Estimated by a model fitted to DFT

Formula; Symmetry; Case; Theory; Remark; Result
monoclinic hafnium dioxide; P21/c; complex of the O self-interstitial and Al at the Hf position (O_{i}–Al_{Hf}); ML-estimated HSE06 hybrid DFT; shallow levels aren't counted; (+/0) donor level above the valence band 1.38 eV
4H-SiC; P63mc; B on Si's site next to Ga on C's site; ML-estimated HSE06 hybrid DFT; shallow levels aren't counted; (-/2-) double acceptor level above the valence band 2.35 eV